Rough figures, taken from calculations and perturbed at random.

Result for MoTeS on WTeS (remark: this method failed a lab check: barrier for holes), approximate r2SCAN+rVV10 with HSE06 band edges level, valence band offset (WTeS relative to MoTeS): 0.24 eV.
When a Ga<sub>Al</sub>-V<sub>N</sub> pair in aluminum nitride is treated with approximate PBE0, the ε(2+/3+) − E<sub>v</sub> is 1.18 eV.
The table lists the approximate r²SCAN 3D migration energy barrier E<sub>m</sub> for interstitial indium diffusion in zinc telluride (+1 charge state) (remark: The lowest form's or the saddle's largest moves, in the smaller cell and then in HSE06, add up to over 0.8 Å, so HSE06's value is less sure) as 0.8 eV.
The table lists the approximate r²SCAN segregation energy per point defect for a (10-11) grain boundary in Ru with S for its tight atom as -1.25 eV.
For the upper bound to the energy barrier for migration in three dimensions of interstitial zirconium diffusion in zinc(II) oxide (+4 charge state) (remark: In r2SCAN another form that isn't compact lies up to 0.4 eV below the one that the barrier counts from), approximate r²SCAN yields 2.2 eV.
The complex binding energy (energy cost of separating the pair) for neutral defects obtained with approximate HSE06 for an Al<sub>Zn</sub>-Al<sub>Zn</sub> pair in zinc(II) selenide is about -0.03 eV.
The approximate r²SCAN data give the segregation energy from bulk Al<sub>0.25</sub>Ga<sub>0.75</sub>N for Sb in place of N at the interface of Al0.25Ga0.75N on GaN(0001) (2.85×10¹⁴ per cm²) as about -0.43 eV.
Approximate r2SCAN+rVV10 | GeSe monolayer in contact with Td-WTe<sub>2</sub> | energy per unit area to separate the interface into unrelaxed slabs | about 0.5 J m⁻²
Going by approximate r2SCAN (VASP, relaxed), the ΔE<sub>seg</sub> (bulk reference) for substitutional Se on Si site 1 (3 Ti, 2 Ge and 1 Si neighbors) in plane 1 of the amorphous Ti<sub>0.50</sub>(Si,Ge)0.50/Si<sub>0.5</sub>Ge<sub>0.5</sub> interface (sample 2) should be about -2.2 eV.
The approximate r²SCAN prediction for the 3D migration energy barrier E<sub>m</sub> of interstitial zinc diffusion in silicon (+2 charge state) is 0.18 eV.
Approximate r²SCAN predicts the ε(-/0) − E<sub>v</sub> for N on C's site next to S on C's site in 4H-SiC (P63mc) (remark: at or just beyond a band edge in HSE06) to be 2.18 eV.
If you need the metastable E<sub>c</sub> − ε(-/0) for a Mg<sub>Ti</sub>-Mg<sub>Ti</sub> pair in tetragonal STO (remark: sensitive to the host's soft mode; the perfect host can distort, which the reference lacks; the host may rearrange around Mg_Ti–Mg_Ti(0)), approximate HSE06 gives 2.82 eV.
